Calculated results with some random noise added

wurtzite AlN, germanium–scandium defect pair (Ge_Al–Sc_Al); approximate HSE06 (remark: some electrons of Ge_Al–Sc_Al(-2) may be the host's own); binding energy (positive if they attract) (Fermi level at the conduction band's bottom): 0.43 eV
monoclinic HfO₂, strontium–vacancy defect pair (Sr_Hf–V_O); approximate HSE06 (remark: the host may rearrange around Sr_Hf–v_O(+2); a lower state of Sr_Hf–v_O(+2) may be missing; the host may rearrange around Sr_Hf(0)); binding energy (positive if they attract) (Sr_Hf(0) + v_O(+2) → Sr_Hf–v_O(+2)): 1.62 eV
α-Al₂O₃ (R3̄c, rhombohedral), fluorine–hafnium defect pair (F_O–Hf_Al); approximate HSE06; binding energy (positive if they attract) (Fermi level at mid-gap): -0.04 eV
4H-CSi, nitrogen–hydrogen defect pair (N_C–Hᵢ); approximate HSE06; binding energy (positive if they attract) (Fermi level at the valence band's top): -0.29 eV
wurtzite GaN, boron–fluorine defect pair (B_Ga–F_N); approximate HSE06; transition level below conduction band (+2/0): 0.33 eV
ordered Hf₀.₅Zr₀.₅O₂ (Pc, monoclinic), strontium–yttrium defect pair (Sr_Hf–Y_Hf), chemically ordered alloy; approximate HSE06; transition level above valence band (0/-1): 0.81 eV